These calculated values have been blurred a little, so none is exact.

Going by approximate r²SCAN, the segregation energy (from the interior of Ge) for the Ge/Si(001) heterostructure with an interfacial Ge or Si atom replaced by Sb (incorporated dose: 0.84x10^14 at/cm2) should be about -0.11 eV.
Applied to SbI3 on SnS, approximate r2SCAN+rVV10 with HSE06 band edges gives the electron barrier from the lower sheet into the upper as about -1.47 eV.
The short answer is that the approximate PBE0 transition level above valence band (0/-1) for W replacing Hf adjacent to interstitial O in ordered Hf₀.₅Zr₀.₅O₂ (Pc, ordered alloy) is about 4.27 eV.
Based on approximate r²SCAN, the top of the highest hop in which the guest moves for Ta migration by the vacancy mechanism in HfO2 (Pca21, polar orthorhombic, on Hf's site, paired with a vacancy of Hf, charge -3) is estimated at about 2.26 eV.
Result for Ge on Al's site next to Ti on Al's site in alpha-Al2O3 (R-3c), approximate HSE level, metastable transition level below conduction band (0/-1): about 3.0 eV.
For the segregation energy (from the interior of Si) of interstitial bromine at the interface of GaP grown on (001)-oriented silicon (incorporated dose: 0.84x10^14 at/cm2), approximate r²SCAN yields about 0.34 eV.
The approximate r²SCAN data give the top of the highest hop in which the guest moves for Ag migration by the vacancy mechanism in TiN (Fm-3m, rock-salt, on Ti's site, paired with a vacancy of Ti) as about 1.0 eV.
For reference, the approximate HSE migration barrier (in all three dimensions) for Vac_{B}-mediated Fe_{B} diffusion in zinc-blende boron nitride (q=-3, unpaired electrons: 1) is about 5.0 eV.
The approximate PBE0 data give the transition level above valence band (+1/0) for Ge replacing Ga adjacent to a vacant Ga site in beta-gallium oxide (C2/m) (remark: the host may rearrange around Ge_Ga–v_Ga(+1)) as about 0.71 eV.
Next is Al for Si in plane 2 (site 4, with 2 Ti and 4 Si as neighbours) at a contact of amorphous Ti0.50Si0.50 on Si, sample 9, where approximate HSE06+SOC puts the shift of the electron barrier at about 0.1 eV.
Turning to N replacing O adjacent to Y replacing Hf in monoclinic hafnium oxide (remark: the host may rearrange around N_O–Y_Hf(+1)), the approximate r²SCAN metastable transition level above valence band (+1/0) amounts to about 1.8 eV.
The approximate HSE binding energy (positive if they attract) (Be_In(-1) + C_P(-1) + 5 h⁺ → Be_In–C_P(+3)) for Be on In's site next to C on P's site in zinc-blende InP (F-43m) (remark: Be_In–C_P(+3) has rearranged away from the named sites) is about 0.82 eV.
The approximate r2SCAN+rVV10 number for the work of separation of Sr (111)/TiAl-terminated Ti₃AlN (001) is about 1.0 J/m².
Modelling C replacing O adjacent to C replacing O in corundum (alumina) (remark: a level of C_O–C_O may be missing) with approximate HSE, one finds that the metastable transition level below conduction band (-2/-3) is 2.2 eV.
If approximate r²SCAN is used for Vac_{Nb}-mediated Mg_{Nb} diffusion in niobium (Nb), the resulting solute-vacancy binding energy (positive if they attract) is about 0.31 eV.
We consider monolayer In2Se3-tet stacked on monolayer arsenene, for which the approximate r2SCAN+rVV10 with HSE06 band edges electron barrier from the lower sheet into the upper is -0.61 eV.
In the approximate r²SCAN description of Sn migration by the interstitial mechanism in La2O3 (P-3m1, hexagonal, charge +4), the upper bound on the migration barrier (in all three dimensions) is about 2.9 eV.
